Surrogate-model predictions

With estimated HSE06, we obtain for the P_Hf-Ni_i complex in monoclinic HfO2 [P21/c] a pair binding energy at total charge +1 of 1.33 eV.